Estimated by a model fitted to DFT

{"compound": "scandium antimonide (100)/orthorhombic barium titanate (010)", "method": "ML-predicted r2SCAN+rVV10", "remark": "this method failed a lab check: work of separation", "work of separation [J m⁻²]": 1.23}
{"compound": "YNi2(111)/HfPdSn(110)", "method": "ML-predicted r2SCAN+rVV10", "remark": "this method failed a lab check: work of separation", "work of separation [J m⁻²]": 3.13}
{"compound": "palladium diarsenide (111)/rhodium(100)", "method": "ML-predicted r2SCAN+rVV10", "work of separation [J m⁻²]": 3.93}
{"compound": "Al(001) on Ta2O5(111) (B-type pentoxide structure)", "method": "ML-predicted r2SCAN+rVV10", "remark": "this method failed a lab check: a work of adhesion's change between two substrates", "work of separation [J m⁻²]": 0.97}
{"compound": "Fdd2 Au2O3(100) on Fm-3m PbS(111)", "method": "ML-predicted r2SCAN+rVV10", "work of separation [J m⁻²]": 1.24}
{"compound": "diiron boride (001)/Nb5N6(10-10)", "method": "ML-predicted r2SCAN+rVV10", "work of separation [J m⁻²]": 4.48}
{"compound": "Fm-3m PbSe(110) on P-3m1 SnS2(0001)", "method": "ML-predicted r2SCAN+rVV10", "work of separation [J m⁻²]": 0.31}
{"compound": "CuPd(110) on top of lithium oxide (111)", "method": "ML-predicted r2SCAN+rVV10", "remark": "this method failed a lab check: a work of adhesion's change between two substrates", "work of separation [J m⁻²]": 0.87}